ML-DFT-r2SCAN predicts that monoclinic Ca<sub>2</sub>OCl<sub>2</sub> (P2<sub>1</sub>/m) has a shear modulus of 17 GPa. ML-DFT-r2SCAN predicts that TlAlF6 (C2/c) has a shear modulus of 34 GPa.